* Sb2Te3 (0001)/Ru (0001) interface: ML-r²SCAN+rVV10 (remark: this method failed a lab check) work per unit area to separate the interface into two free surfaces 1.85 J/m^2
* FeTi(BO3)2 (space group P2/c): ML-r²SCAN+U effective mass of electrons 9.9 mₑ
* GaS (space group P63/mmc), N-on-S substitution: ML-r²SCAN+rVV10 with HSE06 band edges (remark: further charges may be stable) acceptor level (−1/0) above Ev 0.58 eV
* Mg (0001)/Ca-terminated orthorhombic perovskite-structured CaZrO3 (010): ML-r²SCAN+rVV10 with HSE06 band edges Schottky barrier height for electrons 1.13 eV